formula; space group; case; method; remark; result
NbGe2; P6222; Ge and Nb on each other's sites, charge: 0; ML-DFT-r2SCAN; -; energy to exchange two nearby atoms 4.0 eV
junction between Ga0.25In0.75As and CdSe0.8125S0.1875, coherently strained to (110)-oriented GaSb; -; -; ML-HSE06 with spin–orbit coupling; this method failed a lab check; hole barrier from the first layer into the second 0.9 eV
junction between In0.1875Ga0.8125As0.625Sb0.375 and CdSe0.1875S0.8125, coherently strained to (110)-oriented InP; -; -; ML-HSE06 with spin–orbit coupling; this method failed a lab check; hole barrier from the first layer into the second 1.6 eV
CuTe5; Cmcm; -; ML-r²SCAN+D4; -; shear modulus 14 GPa
BiTm2RuO8; Cmmm, no. 65; -; ML-DFT-r2SCAN; without LO-TO splitting; highest zone-center phonon 747 cm-1
HfTa5Mo6; Immm, no. 71; -; ML-r²SCAN+rVV10; -; shear modulus 67 GPa
SnTa2O7; Cm, no. 8; -; ML-DFT-r2SCAN; -; predicted band gap 3.1 eV
Al with Sn in solid solution (700 K); -; -; ML-DFT-r2SCAN; -; free energy of segregation to grain boundaries -0.7 eV